{"formula": "MgIn2Te2Se2", "sg": "Cccm", "case": "at 300 K", "xc": "ML-r²SCAN+rVV10", "percentage of lattice thermal conductivity from wave-like tunnelling": 3.4}
{"formula": "monoclinic SrLaSiSbF14", "sg": "P21/m, monoclinic", "case": "temperature: 300 K", "xc": "ML-DFT (r2SCAN)", "median relaxation time τ of the heat carriers [ps]": 2.32}
{"formula": "rhombohedral Nb2Ge17", "sg": "R-3m, rhombohedral", "xc": "ML-DFT (r2SCAN)", "σ_abs/V for a small spherical nanoparticle in water at λ = 700–1350 nm [μm²/μm³]": 2.94}
{"formula": "cubic BaMg2", "sg": "Fd-3m, cubic", "xc": "ML-DFT (r2SCAN)", "average sound velocity [km s⁻¹]": 2.29}
{"formula": "rhombohedral distrontium nitride (Sr2N)", "sg": "R-3m, rhombohedral", "xc": "ML-r²SCAN+rVV10", "vibrational Helmholtz free energy at 298 K [meV per atom]": -19}
{"formula": "La2O2(SO4)", "sg": "C2/c", "case": "interstitial O, in the growth that favours it most", "xc": "ML-r²SCAN with HSE06 band edges", "remark": "further charges may be stable", "energy of formation for net charge +2 with the electron chemical potential at the VBM [eV]": 0.25}
{"formula": "trigonal Y3Mn6CuSbO19", "sg": "P312, trigonal", "xc": "ML-r²SCAN+U+rVV10", "vibrational Helmholtz free energy at 200 K [meV per atom]": 64.0}
{"formula": "monoclinic dilithium peroxide (Li2O2)", "sg": "C2/m, monoclinic", "case": "chlorine-on-oxygen substitution", "xc": "ML-hybrid DFT (HSE06)", "remark": "further charges may be stable", "E_CBM - E(0/−) [eV]": 2.49}